Estimated by a model fitted to DFT

Q: What does estimated r2SCAN give for interstitial Fe diffusion in HfO2 (P21/c) (monoclinic, charge +1)?
A: The hopping barrier for long-range diffusion is 2.86 eV.

Q: What does ML-estimated r2SCAN give for Pd on the C site paired with a C vacancy in the -2 charge state in diamond?
A: The hopping barrier for long-range diffusion is 7.13 eV.

Q: What does estimated r2SCAN give for chromium migration by the interstitial mechanism in GeO2 (P3121) (α-quartz, charge +1)?
A: The energy barrier for diffusion (excluding formation) is 0.32 eV.

Task: estimate the surrogate r2SCAN result for the -1 state of interstitially diffusing As in LaAlO3 (R-3c) (rhombohedral).
Answer: migration barrier 1.11 eV

Q: What does surrogate r2SCAN give for Ca(B) diffusing via V(B) in charge state -4 in BN (F-43m) (zinc-blende)?
A: The energy barrier for diffusion (excluding formation) is 3.43 eV.

Task: estimate the estimated HSE06 result for As atom at an interstitial site [+1] in α-Al2O3.
Answer: migration barrier 2.26 eV

Q: What does ML-predicted r2SCAN give for the +2 state of substitutional W on the Zn sublattice diffusing with a Zn vacancy in zinc-blende ZnS?
A: The migration barrier is 1.99 eV.

Task: estimate the ML-predicted r2SCAN result for the P interstitial carrying total charge -1 in AlAs (zinc-blende).
Answer: migration barrier 0.89 eV

Q: What does ML-HSE06 give for Na atom at an interstitial site in charge state +1 in rock-salt MgO?
A: The energy barrier for diffusion (excluding formation) is 1.04 eV.

Q: What does surrogate r2SCAN give for interstitial Ti atoms in the +4 charge state in wurtzite BeO?
A: The hopping barrier for long-range diffusion is 2.3 eV.

Task: estimate the surrogate r2SCAN result for Si migration by the interstitial mechanism in CaF2 (Fm-3m) (fluorite-type, charge 0).
Answer: activation energy for migration 0.87 eV

Task: estimate the ML-estimated r2SCAN result for I(i) in charge state +1 in ZnO (P63mc) (wurtzite).
Answer: migration barrier 0.7 eV

Q: What does ML-estimated HSE06 give for N in interstitial configuration in charge state 0 in β-Ga2O3?
A: The activation energy for migration is 1.34 eV.

Task: estimate the ML-estimated r2SCAN result for the 0 state of the Sn_Si-V_Si pair in SiC (F-43m) (3C).
Answer: migration barrier 4.96 eV

Q: What does ML-predicted r2SCAN give for Si interstitial carrying total charge +2 in rhombohedral YOF?
A: The rate-limiting migration barrier is 1.59 eV.

Task: estimate the ML-estimated HSE06 result for the 0 state of Ar in interstitial configuration in InGaZnO4 (P2/m) (ordered crystalline).
Answer: migration enthalpy 1.02 eV

Task: estimate the ML-HSE06 result for mobile interstitial Co carrying total charge +2 in ZnTe (F-43m) (zinc-blende).
Answer: migration barrier 0.49 eV

Q: What does estimated r2SCAN give for interstitial Re in the -1 charge state in Ge (diamond-cubic)?
A: The migration barrier is 1.14 eV.

Q: What does ML-r2SCAN give for the 0 state of vacancy-mediated Se_F (V_F partner) in orthorhombic YF3?
A: The kinetic barrier to long-range diffusion is 1.47 eV.

Q: What does estimated HSE06 give for Mg substituting Zr and migrating via a Zr vacancy [-6] in ZrO2 (tetragonal)?
A: The migration barrier is 2.67 eV.

Task: estimate the ML-HSE06 result for iodine migration by the vacancy mechanism in GaN (P63mc) (wurtzite, on N's site, paired with a vacancy of N, charge +1).
Answer: energy barrier for diffusion (excluding formation) 4.53 eV

Task: estimate the surrogate r2SCAN result for H(Si) diffusing via V(Si), q = +1 in silicon.
Answer: energy barrier for diffusion (excluding formation) 1.62 eV

Q: What does ML-predicted r2SCAN give for the Cr interstitial in charge state +2 in TiO2 (anatase)?
A: The migration enthalpy is 1.05 eV.

Q: What does estimated HSE06 give for migration of interstitial beryllium in Y3Al5O12 (Ia-3d) (garnet, charge +2)?
A: The migration enthalpy is 0.87 eV.